Estimates, from a fitted model

The standard ML-estimated band gap of Cs3Ag9P4S16 is 2.28 eV. The standard ML-estimated band gap of AlP2 is 1.11 eV. The standard ML-estimated second-order elastic constant C11 of Co1.01Pt0.99 is 392 GPa. The standard ML-estimated bulk modulus K of ZrMgC3N6 is 55 GPa. The standard ML-estimated band gap of K2Sn0.02Te0.98I6 is 1.25 eV. The standard ML-estimated heat of formation of Mo5K4Se17 is -0.58 eV/atom. The standard ML-estimated volume per atom of YRh3Ir is 16.30 Å³. The standard ML-estimated heat of formation of Eu4Na6Se9 is -1.55 eV/atom.